Neural-network predictions for materials that may not exist.

ML-HSE06+D3 run on Sb₃Se₂S [P3̄m1] finished: predicted bandgap = 0.0 eV
ML-HSE06 run on ScNpO₄(OH)₂ [P1̄] finished: predicted bandgap = 2.9 eV
ML-GW (G0W0 from r²SCAN) run on LaTiSbO₆ [P4̄m2] finished: predicted bandgap = 4.9 eV
ML-HSE06 run on BaZnSe2 [P42/m] finished: predicted bandgap = 2.7 eV
ML-HSE06 run on Be₃₅RhO₃₆ [P3m1] finished: predicted bandgap = 3.1 eV
ML-GW (G0W0 from r²SCAN) run on La₂GeO₄(CO₃) [P1̄] finished: predicted bandgap = 7.5 eV
ML-HSE06 run on CrBe₂ [P6₃/mmc] finished: predicted bandgap = 0.2 eV
ML-HSE06 run on Ba2MgAsP [Cmc21] finished: predicted bandgap = 1.5 eV
ML-HSE06 run on Y2Cr2BiRhO12 [P-31c] finished: predicted bandgap = 1.3 eV
ML-HSE06 run on PdAgAu [P3m1] finished: predicted bandgap = 0.0 eV
ML-HSE06 run on Li₅PO₅ [C2/c] finished: predicted bandgap = 6.9 eV
ML-HSE06 run on ZrIrAs [F4̄3m] finished: predicted bandgap = 1.0 eV
ML-HSE06 run on BeSi₆Hg₂Te₆Se₆ [C2] finished: predicted bandgap = 1.9 eV
ML-HSE06 run on Y₂FeAmO₇ [Imma] finished: predicted bandgap = 1.8 eV
ML-HSE06 run on Ca₃Ac₂La₄Sn₃O₁₈ [R3̄] finished: predicted bandgap = 5.3 eV
ML-HSE06 run on K₂PdICl₃ [Amm2] finished: predicted bandgap = 2.2 eV
ML-HSE06 run on Be₁₄Sb₃AsH₄₂Ru₉ [C2/m] finished: predicted bandgap = 1.6 eV
ML-HSE06 run on Ca3PbS4 [R-3m] finished: predicted bandgap = 2.9 eV
ML-HSE06 run on LiGa₂PN₄ [I4̄2m] finished: predicted bandgap = 4.3 eV
ML-HSE06 run on ScRh2Sb [Pmmn] finished: predicted bandgap = 0.0 eV
ML-GW (G0W0 from HSE06) run on Ga₂InP [I4̄2d] finished: predicted bandgap = 1.0 eV
ML-HSEsol run on Ag15PbZnIn8Al7Se32 [P-4] finished: predicted bandgap = 1.1 eV
ML-HSE06 run on Pr₇InNb₈O₃₂ [C2] (remark: 4f levels left out) finished: predicted bandgap = 5.1 eV
ML-HSE06 run on Fr₂ZrI₄Cl₂ [Cc] finished: predicted bandgap = 2.9 eV
ML-HSE06 run on SrCd2O3 [Cmc21] finished: predicted bandgap = 2.1 eV
ML-HSE06 run on BiFeBr₄ [P4/nnc] finished: predicted bandgap = 2.6 eV
ML-DD-RSH-CAM with spin-orbit coupling run on AgInSnS4 [P4122] finished: predicted bandgap = 1.9 eV
ML-HSE06 run on YTe₃Pd₄Se₄ [Immm] finished: predicted bandgap = 0.0 eV
ML-HSE06 run on La2Ti3ZnO10 [P1] finished: predicted bandgap = 3.8 eV
ML-HSE06 run on NiFe₃V₂(AsO₄)₆ [P1] finished: predicted bandgap = 2.3 eV
ML-G0W0 with spin-orbit coupling run on Rb₄YSc₃S₈ [R3̄m] finished: predicted bandgap = 3.4 eV
ML-HSE06 run on Be₈BPO₆N₄ [P1̄] finished: predicted bandgap = 6.5 eV